tetragonal Ba2KO5V [I4/mcm] by ML-r2SCAN => predicted band gap 2.0 eV
K4AcY2HoSe8 [P21] by ML-HSE06 (remark: 4f levels left out) => predicted band gap 2.9 eV
monoclinic Ba4BeN2P2Zn [P2_1/m], (1 0 -1) slab, from the bulk band edges by ML-r²SCAN+rVV10 => IP 2.5 eV
hexagonal Al3Ge2PtY3 [P-62m] by ML-r2SCAN => elastic shear modulus 60 GPa
non-crystalline Si0.47Se0.53 by ML-HSE06 (remark: a learned potential made the glass) => predicted electronic band gap ignoring tail states 2.5 eV
tetragonal CaHI (001) on top of cubic Be2C (111) by ML-r²SCAN+rVV10 (remark: this method failed a lab check) => ideal work of separation (W_sep) 0.2 J m-2
AmAl21Fe9Co28 [Pmmm] by ML-PBEsol => intrinsic resistivity at 300 K 17 μΩ cm
film of cubic PbSe (100) on cubic SrO (100) by ML-r²SCAN+rVV10 with HSE06 band edges => VBO (PbSe relative to SrO) 1.7 eV
trigonal Ca4Se9Ta2 [P-3c1], Ca diffusion via vacancies, ion charge: 2, path: the easiest by ML-r²SCAN on a learned potential's paths => migration barrier 0.8 eV
triclinic AlAs4Be12Ga3Te12 [P-1], (0 1 1) slab by ML-r²SCAN+rVV10 => E_surf 0.6 J m-2
amorphous SiO2/HfO2 with a mixed-oxide dipole layer (75% Dy, 25% Gd) by ML-r2SCAN (remark: a learned potential made the glass; this method failed a lab check; the HfO2 is largely crystalline) => threshold voltage shift ΔVth -0.40 V
KRbPa2As2P2 [R-3m] by ML-r²SCAN+rVV10 => electron effective mass 5 mₑ
monoclinic LiNaS3Zr [Cm] by ML-r2SCAN => static relative permittivity 25
Ru [P63/mmc], dilute Mo solute by ML-r2SCAN => heat of solution ΔH_sol from the pure element -0.2 eV
Ni3Sb on top of amorphous Al2O3 by ML-r2SCAN (remark: a learned potential made the glass; this method failed a lab check) => effective work function of the metal on the dielectric 4.4 eV
triclinic Mg4Pd8Pt3Sr4 [P-1] by ML-r2SCAN => incompressibility 86 GPa